Estimates for ideal, clean interfaces

ML-estimated r2SCAN+rVV10 predicts that tetragonal BaWO<sub>4</sub>(001) deposited on tetragonal LaOF(001) has a work of separation of 1.5 J/m².

ML-estimated r2SCAN+rVV10 predicts that hexagonal Tc(0001) deposited on cubic ZnS(110) (remark: this method failed a lab check: work of separation) has a work of separation of 1.9 J/m².

ML-estimated r2SCAN+rVV10 gives orthorhombic V<sub>2</sub>MoO<sub>8</sub>(010) deposited on rhombohedral Sr<sub>2</sub>NI(10-14) a work of separation of 2 J/m².

ML-estimated r2SCAN+rVV10 gives monoclinic CoGe(001) deposited on tetragonal AlInAs<sub>2</sub>(001) [zincblende (100)] (remark: this method failed a lab check: work of separation) a work of separation of 2 J/m².